Surrogate-model predictions

ML-predicted r²SCAN+rVV10 run on Fm-3m rhodium (111) grown on P63/mmc niobium gallium carbide (0001) finished: work of separation = 6.04 J/m²
ML-predicted r²SCAN+rVV10 run on AgMg(110) on RuB2(210) (ruthenium diboride structure) (remark: this method has passed no lab check, and failed one on pairs that react) finished: work of separation = 2.58 J/m²
ML-predicted r²SCAN+rVV10 run on P63/mmc dysprosium (10-10) grown on Pnma dicobalt silicide (101) finished: work of separation = 3.89 J/m²
ML-predicted r²SCAN+rVV10 run on P4/mmm BaNb7O9 (001) grown on Fd-3m carbon (111) (remark: this method failed a lab check: work of separation) finished: work of separation = 2.96 J/m²